# Machine-learning estimates for known or invented materials

ErFeB4 (erbium iron boride) (space group Pbam), Va_B migration, path: the easiest
functional: ML-r2SCAN on a learned potential's paths
diffusion energy barrier: 1.7 eV

Hf3Ta6V24MoW2 (space group C222)
functional: ML-DFT (r2SCAN)
estimated E_gap: 0.0 eV

amorphous Ge20.7Ta11.7O61.5N6.1
functional: ML-DFT (r2SCAN)
remark: a learned potential made the glass
estimated gap with tail states: 3.2 eV

(100) intermetallic Pt2Cd3 surface (space group Cmcm)
functional: ML-DFT (r2SCAN)
workfunction: 4.2 eV